At the ML-r2SCAN+rVV10 level, a hexagonal BaAg5(11-21)/cubic ZrN(100) stack (remark: this method failed a lab check) shows a work of separation of 1.3 J/m².